{"compound": "Na₃Ag₃CdCl₈", "space_group": "R3̄m", "method": "ML-r2SCAN+SOC", "E_g (r2SCAN+SOC) [eV]": 3.01}
{"compound": "Ag₃VSe₂S₂", "space_group": "Cmm2", "method": "ML-r2SCAN and r2SCAN+rVV10", "α_e [Å³ per formula unit]": 32.1}
{"compound": "SrGeSeO₆", "space_group": "P3̄1c", "method": "ML-r²SCAN", "widest gap in the phonon density of states [cm⁻¹]": 38}
{"compound": "Nb₃N₅", "space_group": "Cmcm", "method": "ML-r²SCAN", "average energy of the polar longitudinal-optic modes [meV]": 83.9}